Machine-learning estimates, not calculations

Calculations on the cubic GaAs(110)/cubic C(110) interface with ML-predicted r2SCAN+rVV10 yield a work of separation of 2.35 J m⁻².
Calculations on Ta(110) bonded to PdCoO$_{2}$(01−12) with ML-predicted r2SCAN+rVV10 (remark: this method has passed no lab check, and failed one on pairs that react) yield a work of separation of 3.93 J m⁻².
With ML-predicted r2SCAN+rVV10, we obtain for the hexagonal V$_{2}$AlC(0001)/cubic AuZn(111) interface a work of separation of 3.84 J m⁻².
Calculations on the cubic LaPd$_{3}$(100)/γ′-Cu$_{3}$Al(021) interface with ML-predicted r2SCAN+rVV10 yield a work of separation of 3.24 J m⁻².
With ML-predicted r2SCAN+rVV10, we obtain for the hexagonal Re(0001)/tetragonal CuInSe$_{2}$(110) interface (remark: this method failed a lab check: work of separation) a work of separation of 2.04 J m⁻².
With ML-predicted r2SCAN+rVV10, we obtain for P63/mmc Co(0001) on Fm-3m BaF2(110) (remark: this method failed a lab check: work of separation) a work of separation of 0.42 J m⁻².
With ML-predicted r2SCAN+rVV10, we obtain for the bcc W(100)/pyrite-type PdSb$_{2}$(110) interface a work of separation of 3.71 J m⁻².
With ML-predicted r2SCAN+rVV10, we obtain for Fd-3m Si(110) on Pnma SrH2(100) a work of separation of 1.71 J m⁻².
Calculations on the cubic ZrO$_{2}$(111)/trigonal BiPO$_{4}$(10-10) interface with ML-predicted r2SCAN+rVV10 yield a work of separation of 1.19 J m⁻².
With ML-predicted r2SCAN+rVV10, we obtain for Im-3m W(111) on Pm-3m ScPd3(100) a work of separation of 4.02 J m⁻².
Calculations on P42/nmc ZrO2(001) on R-3c Ga2O3(01-12) with ML-predicted r2SCAN+rVV10 yield a work of separation of 2.43 J m⁻².
Calculations on the rock-salt KI(100)/cubic GaN(100) interface with ML-predicted r2SCAN+rVV10 yield a work of separation of 0.49 J m⁻².
With ML-predicted r2SCAN+rVV10, we obtain for R-3m KLaS2(10-14) on Pm-3m SrTiO3(100) a work of separation of 0.81 J m⁻².
Calculations on the fcc Pt(111)/hexagonal K$_{3}$Sb(0001) interface with ML-predicted r2SCAN+rVV10 (remark: this method failed a lab check: work of separation) yield a work of separation of 1.26 J m⁻².
Calculations on the hexagonal Ti(10-11)/α2-Ti$_{3}$Al(20-21) interface with ML-predicted r2SCAN+rVV10 yield a work of separation of 4.65 J m⁻².
With ML-predicted r2SCAN+rVV10, we obtain for I4/m Ti5Te4(110) on Pm-3m TmMg(100) a work of separation of 1.78 J m⁻².
With ML-predicted r2SCAN+rVV10, we obtain for the WC-type ZrTe(10-10)/cubic YPt$_{3}$(110) interface a work of separation of 1.95 J m⁻².
With ML-predicted r2SCAN+rVV10, we obtain for the orthorhombic TiGe$_{2}$(001)/orthorhombic InS(010) interface (remark: this method failed a lab check: work of separation) a work of separation of 1.38 J m⁻².
With ML-predicted r2SCAN+rVV10, we obtain for Im-3m Cs(110) on Pm-3m TbMg(110) a work of separation of 0.33 J m⁻².
With ML-predicted r2SCAN+rVV10, we obtain for the cubic LaSe(100)/rhombohedral NaYS$_{2}$(10-14) interface (remark: this method failed a lab check: work of separation) a work of separation of 0.6 J m⁻².
With ML-predicted r2SCAN+rVV10, we obtain for the cubic LuRh$_{2}$(110)/B2 HoMg(100) interface a work of separation of 3.65 J m⁻².
With ML-predicted r2SCAN+rVV10, we obtain for the hexagonal Sc$_{5}$Ge$_{3}$(0001)/fluorite-type PrH$_{2}$(111) interface a work of separation of 1.57 J m⁻².
With ML-predicted r2SCAN+rVV10, we obtain for the rutile RuO$_{2}$(101)/cubic Li$_{3}$Sb(111) interface (remark: this method failed a lab check: work of separation) a work of separation of 1.68 J m⁻².
With ML-predicted r2SCAN+rVV10, we obtain for Pnma K2SO4(100) on Pnma LaGaO3(110) a work of separation of 1.12 J m⁻².
With ML-predicted r2SCAN+rVV10, we obtain for Pnma Cr3C(011) on P63/mmc LiO(11-20) (remark: this method failed a lab check: work of separation) a work of separation of 5.91 J m⁻².
With ML-predicted r2SCAN+rVV10, we obtain for the rock-salt PaN(100)/spinel ZnAl$_{2}$S$_{4}$(110) interface (remark: this method failed a lab check: work of separation) a work of separation of 1.25 J m⁻².
With ML-predicted r2SCAN+rVV10, we obtain for Sr(111) bonded to B-terminated MoB$_{2}$(0001) (remark: this method has passed no lab check, and failed one on pairs that react) a work of separation of 2.92 J m⁻².
Calculations on Im-3m W(100) on Cmcm BaPdS2(010) with ML-predicted r2SCAN+rVV10 (remark: this method failed a lab check: work of separation) yield a work of separation of 2.3 J m⁻².
Calculations on the fcc Al(111)/orthorhombic CsS(010) interface with ML-predicted r2SCAN+rVV10 (remark: this method failed a lab check: work of separation) yield a work of separation of 0.84 J m⁻².
Calculations on the cubic LaSn$_{3}$(111)/hexagonal MoC(10-10) interface with ML-predicted r2SCAN+rVV10 yield a work of separation of 2.36 J m⁻².
Calculations on the cubic Sc$_{3}$InN(100)/trigonal SiO$_{2}$(10-11) interface with ML-predicted r2SCAN+rVV10 (remark: this method failed a lab check: work of separation) yield a work of separation of 2.97 J m⁻².
With ML-predicted r2SCAN+rVV10, we obtain for the trigonal Sb$_{2}$Te(0001)/monoclinic Ir$_{4}$Si$_{5}$(10-1) interface a work of separation of 1.06 J m⁻².